Estimated by a model fitted to DFT

Within estimated hybrid DFT (HSE06), a Na atom occupying a Zn lattice site adjacent to an As atom occupying a S lattice site (Na<sub>Zn</sub>–As<sub>S</sub>) in zincblende ZnS (F-43m) is found to have an E<sub>bind</sub> (isolated defects minus complex) for Fermi energy at mid-gap of -0.56 eV.
Within ML-estimated hybrid DFT (HSE06), Zn on the Ga site adjacent to a Ba atom occupying an In lattice site (Zn<sub>Ga</sub>–Ba<sub>In</sub>) in InGaZnO<sub>4</sub> (P2/m) (ordered alloy) is found to have an E<sub>bind</sub> (isolated defects minus complex) for Fermi energy at the conduction band edge of -0.32 eV.
Within ML-predicted DFT (r2SCAN), Ta migration by the interstitial mechanism in Sc2O3 (Ia-3) (bixbyite, charge +5) is found to have a migration barrier of 2.33 eV.
Within surrogate hybrid DFT (HSE06), interstitial Al adjacent to Al on the O site (Al<sub>i</sub>–Al<sub>O</sub>) in corundum (Al<sub>2</sub>O<sub>3</sub>) is found to have an E<sub>bind</sub> (isolated defects minus complex) for Al<sub>O</sub><sup>-1</sup> + Al<sub>i</sub><sup>+3</sup> ⇌ (Al<sub>O</sub>-Al<sub>i</sub>)<sup>+2</sup> of 3.73 eV.
Within ML-hybrid DFT (HSE06), a Ta atom occupying a Hf lattice site adjacent to a Ta atom occupying a Hf lattice site (Ta<sub>Hf</sub>–Ta<sub>Hf</sub>) in ordered Hf<sub>0.5</sub>Zr<sub>0.5</sub>O<sub>2</sub> (Pc) (ordered alloy) (remark: shallow levels aren't counted) is found to have a charge-state transition level (-4/-6) under the CBM of 0.03 eV.
The K interstitial adjacent to a F atom occupying an O lattice site (K<sub>i</sub>–F<sub>O</sub>) in bixbyite Y<sub>2</sub>O<sub>3</sub> was studied in ML-hybrid DFT (HSE06) (remark: shallow levels aren't counted), where its charge-state transition level (+2/0) referenced to the VBM equals 4.65 eV.
Within ML-estimated hybrid DFT (HSE06), Ba on Si's site next to P on O's site in alpha-quartz SiO2 (P3221) (remark: shallow levels aren't counted) is found to have a charge-state transition level (0/-1) under the CBM of 4.07 eV.
Within surrogate hybrid DFT (HSE06), a Hf atom occupying a Mg lattice site adjacent to a Be atom occupying a Mg lattice site (Hf<sub>Mg</sub>–Be<sub>Mg</sub>) in MgO is found to have an E<sub>bind</sub> (isolated defects minus complex) for Be<sub>Mg</sub><sup>-1</sup> + Hf<sub>Mg</sub><sup>0</sup> ⇌ (Be<sub>Mg</sub>-Hf<sub>Mg</sub>)<sup>-1</sup> of 0.87 eV.
A Ti atom occupying a Ga lattice site adjacent to a C atom occupying an As lattice site (Ti<sub>Ga</sub>–C<sub>As</sub>) in GaAs was studied in surrogate hybrid DFT (HSE06) (remark: shallow levels aren't counted), where its acceptor ionization energy (0/-1) equals 0.98 eV.
Within ML-hybrid DFT (HSE06), the N interstitial adjacent to a Si atom occupying an As lattice site (N<sub>i</sub>–Si<sub>As</sub>) in zincblende BAs (remark: shallow levels aren't counted) is found to have an acceptor ionization energy (0/-1) of 1.05 eV.
Within ML-predicted hybrid DFT (HSE06), the vanadium interstitial adjacent to the Cu interstitial in h-BN is found to have an E<sub>bind</sub> (isolated defects minus complex) for Cu<sub>i</sub><sup>0</sup> + vanadium<sub>i</sub><sup>0</sup> ⇌ (Cu<sub>i</sub>-vanadium<sub>i</sub>)<sup>0</sup> of 2.34 eV.
Within ML-predicted hybrid DFT (HSE06), a W atom occupying a Zr lattice site adjacent to a N atom occupying an O lattice site (W<sub>Zr</sub>–N<sub>O</sub>) in monoclinic ZrO<sub>2</sub> (P2<sub>1</sub>/c) (remark: shallow levels aren't counted) is found to have a charge-state transition level (+1/0) referenced to the VBM of 3.46 eV.
Within surrogate DFT (r2SCAN), migration of the K interstitial in SnO<sub>2</sub> (P4<sub>2</sub>/mnm) (rutile, +1 charge state) is found to have a migration barrier of 0.5 eV.
Within surrogate DFT (r2SCAN), the Te–vacancy pair moving on the O sublattice in HfO<sub>2</sub> (Pca2<sub>1</sub>) (polar orthorhombic, -2 charge state) is found to have a migration barrier of 3.46 eV.
Within ML-predicted DFT (r2SCAN), the Ba–vacancy pair moving on the Si sublattice in CoSi<sub>2</sub> (Fm-3m) (fluorite-type) is found to have a migration barrier of 2.61 eV.
Within estimated hybrid DFT (HSE06), a Si atom occupying a La lattice site adjacent to a Cl atom occupying an O lattice site (Si<sub>La</sub>–Cl<sub>O</sub>) in rhombohedral LaAlO<sub>3</sub> (R-3c) is found to have an E<sub>bind</sub> (isolated defects minus complex) for Cl<sub>O</sub><sup>+1</sup> + Si<sub>La</sub><sup>+1</sup> ⇌ (Cl<sub>O</sub>-Si<sub>La</sub>)<sup>+2</sup> of 0.7 eV.
Within surrogate DFT (r2SCAN), the F–vacancy pair moving on the O sublattice in TiO<sub>2</sub> (I4<sub>1</sub>/amd) (anatase, +1 charge state) is found to have a migration barrier of 2.34 eV.
The Cr interstitial adjacent to a Zr atom occupying an Al lattice site (Cr<sub>i</sub>–Zr<sub>Al</sub>) in AlN was studied in surrogate hybrid DFT (HSE06) (remark: shallow levels aren't counted), where its charge-state transition level (+2/+1) referenced to the VBM equals 2.89 eV.
Within surrogate hybrid DFT (HSE06), O on Si's site next to Pd on Ge's site in zinc-blende SiGe (F-43m) (an ordered alloy) is found to have an E<sub>bind</sub> (isolated defects minus complex) for O<sub>Si</sub><sup>0</sup> + Pd<sub>Ge</sub><sup>0</sup> ⇌ (O<sub>Si</sub>-Pd<sub>Ge</sub>)<sup>0</sup> of 1.58 eV.
Cl on O's site next to a vacancy of O in alpha-SnO (P4/nmm) was studied in ML-hybrid DFT (HSE06), where its E<sub>bind</sub> (isolated defects minus complex) for Cl<sub>O</sub><sup>+1</sup> + Va<sub>O</sub><sup>0</sup> ⇌ (Cl<sub>O</sub>-Va<sub>O</sub>)<sup>+1</sup> equals 0.25 eV.
Within surrogate hybrid DFT (HSE06), a N atom occupying an As lattice site adjacent to an In atom occupying an Al lattice site (N<sub>As</sub>–In<sub>Al</sub>) in AlAs is found to have an E<sub>bind</sub> (isolated defects minus complex) for In<sub>Al</sub><sup>0</sup> + N<sub>As</sub><sup>0</sup> ⇌ (In<sub>Al</sub>-N<sub>As</sub>)<sup>0</sup> of 0.3 eV.
Au on Si's site next to Sn on Si's site in diamond cubic Si (Fd-3m) was studied in ML-hybrid DFT (HSE06) (remark: shallow levels aren't counted), where its acceptor ionization energy (0/-1) equals 0.67 eV.
Within estimated hybrid DFT (HSE06), a Fe atom occupying a Ga lattice site adjacent to an As atom occupying an O lattice site (Fe<sub>Ga</sub>–As<sub>O</sub>) in monoclinic Ga<sub>2</sub>O<sub>3</sub> is found to have an E<sub>bind</sub> (isolated defects minus complex) for As<sub>O</sub><sup>+5</sup> + Fe<sub>Ga</sub><sup>0</sup> ⇌ (As<sub>O</sub>-Fe<sub>Ga</sub>)<sup>+5</sup> of 0.29 eV.
Within estimated DFT (r2SCAN), migration of the Pd interstitial in CaF<sub>2</sub> (Fm-3m) (fluorite-type, +2 charge state) is found to have a migration barrier of 2.14 eV.